Calculated results with some random noise added

{"formula": "monoclinic HfO2", "case": "F interstitial and the S_O substitutional defect side by side", "xc": "approximate HSE06", "remark": "S_O–F_i can rearrange into a lower defect", "ε(+2/+1) measured down from the conduction band edge [eV]": 4.17}
{"formula": "3C-SiC", "case": "vacancy-mediated N_C (V_C partner) in charge state +2, unpaired electrons: 1", "xc": "approximate HSE06", "migration enthalpy (in all three dimensions) [eV]": 3.87}
{"formula": "α-quartz SiO2", "case": "N_O-Cu_i pair", "xc": "approximate HSE06", "transition level above valence band (+1/0) [eV]": 2.94}
{"formula": "monoclinic ZrO2", "sg": "P21/c", "case": "O_i-O_i pair", "xc": "approximate HSE06", "-2/-4 level, VBM-referenced [eV]": 2.59}
{"formula": "silicon", "case": "Cl atom at an interstitial site beside C substituting for Si", "xc": "approximate HSE06", "binding energy evaluated at the valence band's top [eV]": 0.41}
{"formula": "Hf0.5Zr0.5O2 in hafnia's polar orthorhombic form, with Hf and Zr in alternate (001) planes", "case": "C on O's site next to C on O's site", "xc": "approximate HSE06", "remark": "a level of C_O–C_O may be missing", "-2/-4 level, VBM-referenced [eV]": 5.05}
{"formula": "hexagonal La2O3", "case": "nearest-neighbour configuration of Zr occupying one La site and the Y-on-La substitution", "xc": "approximate HSE06", "remark": "a level of Y_La(-1) may be missing", "binding energy for E_F pinned at the conduction band's bottom [eV]": 0.22}
{"formula": "rutile SnO2", "case": "F on O's site next to a vacancy of Sn", "xc": "approximate HSE06", "remark": "F_O–v_Sn can rearrange into a lower defect", "transition level below conduction band (-2/-3) [eV]": 0.39}
{"formula": "alpha-Al2O3", "sg": "R-3c", "case": "complex of N at an O site and a H_i interstitial", "xc": "approximate HSE06", "energy gain upon N_O(+1) + H_i(+1) → N_O–H_i(+2) [eV]": -0.49}
{"formula": "C", "sg": "Fd-3m", "case": "Sn-on-C substitution and one Mg atom in place of a host C atom on neighbouring sites", "xc": "approximate HSE06", "charge-conserving binding energy for Mg_C(-2) + Sn_C(0) → Mg_C–Sn_C(-2) [eV]": 0.52}
{"formula": "wurtzite GaN", "case": "P-on-N substitution directly beside one Ga atom in an interstitial position", "xc": "approximate HSE06", "binding energy with the Fermi level at mid-gap [eV]": 0.48}
{"formula": "hafnon (HfSiO4)", "case": "complex of aluminum substituting for silicon and titanium replacing a hafnium atom", "xc": "approximate HSE06", "E(-2/-3) − E_VBM [eV]": 7.15}
{"formula": "BN", "sg": "F-43m", "case": "complex of Mg at a B site and substitutional O on the N sublattice", "xc": "approximate HSE06", "remark": "at or just beyond a band edge in HSE06", "position of the 0/-2 level above the VBM [eV]": 6.27}
{"formula": "SnO", "sg": "P4/nmm", "case": "La on interstitial sites [+3], tetragonal", "xc": "approximate r2SCAN", "remark": "In r2SCAN a form with the displaced host atom further from the guest, or the host further rearranged, lies up to 0.3 eV below the lowest compact form", "energy barrier for diffusion (excluding formation) (within the (0 0 1) plane) [eV]": 1.5}
{"formula": "CaF2", "sg": "Fm-3m", "case": "Na at a Ca site next to a V_Ca vacancy", "xc": "approximate HSE06", "remark": "the host may rearrange around Na_Ca–v_Ca(-1)", "transition level for -1/-2 relative to the VBM [eV]": 2.18}
{"formula": "bulk 2H-MoS2", "case": "O on S's site next to interstitial H", "xc": "approximate HSE06", "location of ε(+1/0) above the valence band edge [eV]": 1.68}
{"formula": "rhombohedral LaAlO3", "case": "mobile interstitial Ag, q = +2, unpaired electrons: 1", "xc": "approximate HSE06", "long-range migration barrier (in all three dimensions) [eV]": 1.62}
{"formula": "YOF", "sg": "R-3m", "case": "K migration by the interstitial mechanism, rhombohedral, charge +1", "xc": "approximate r2SCAN", "rate-limiting migration barrier (within the (0 0 1) plane) [eV]": 2.54}
{"formula": "bulk 2H-WS2", "case": "complex of a C atom occupying a S site and Nb on the W site", "xc": "approximate HSE06", "transition level above valence band (-1/-2) [eV]": 1.61}
{"formula": "quartz-type GeO2", "case": "one N atom in place of a host O atom next to the Y_Ge substitutional defect", "xc": "approximate HSE06", "remark": "N_O–Y_Ge can rearrange into a lower defect; Y_Ge can rearrange into a lower defect", "complex binding energy, N_O(0) + Y_Ge(0) → N_O–Y_Ge(0) [eV]": 1.06}
{"formula": "orthorhombic Si2N2O", "case": "complex of substitutional F on the O sublattice and N in place of one O atom", "xc": "approximate HSE06", "binding energy (positive if they attract) (F_O(+1) + N_O(-1) → F_O–N_O(0)) [eV]": 0.56}